These notes report only estimates from a machine-learned model of what the named methods would give, not calculations or measurements. Some random noise has been added.

Here the association energy (neutral defects, energy released on pairing) for the Bi–Au complex (Bi_O–Auᵢ) in wurtzite ZnO is given by ML-estimated DFT-HSE06 as about 0.7 eV.
For a system consisting of the Si_{O}-Pt_{i} complex in cubic yttrium sesquioxide, the ML-estimated DFT-HSE06 binding energy for neutral pair from neutral constituents (energy released on pairing) is 5.04 eV.
For a C substitutional on P paired with a Mo substitutional on In in InP, the binding energy of the complex (energy released on pairing) for neutral defects expected from ML-estimated DFT-HSE06 is about 1.2 eV.
At the ML-estimated DFT-HSE06 level, the binding energy (neutral defects, > 0 is attractive) for a nearest-neighbor Coᵢ–Ru_{Zn} pair in ZnO (zinc monoxide) is about 2.6 eV.
Next is the (Zn(Sc)–H(O)) defect complex in cubic Sc₂O₃ (Ia3̄, cubic), where ML-estimated DFT-HSE06 puts the pair binding energy for neutral defects (positive if bound) at 1.9 eV.
For reference, the ML-estimated DFT-HSE06 association energy for neutral pair from neutral constituents (energy cost of separating the pair) for a C dopant on an O site next to a Se dopant on an O site in theta-Al$_{2}$O$_{3}$ is 0.44 eV.
The value we adopt for the ML-estimated DFT-HSE06 pair binding energy (positive means attraction) for neutral pair from neutral constituents of a defect pair of a vacancy on the O sublattice and a P substitutional on O in hexagonal La2O3 (P-3m1) is 3.8 eV.
The E_bind (positive if bound) for neutral defects for Sc at an interstitial site complexed with S replacing O in rutile SnO₂, according to ML-estimated DFT-HSE06, is 0.7 eV.
In the case of interstitial Pd next to interstitial Zr in β-Ga2O3 (C2/m), the binding energy of the complex (> 0 is attractive) for neutral defects from ML-estimated DFT-HSE06 is 0.45 eV.
Note that the ML-estimated DFT-HSE06 binding energy for neutral defects (> 0 is attractive) for substitutional vanadium on the aluminum site next to substitutional yttrium on the aluminum site in wurtzite aluminium nitride (P63mc) is 0.6 eV.
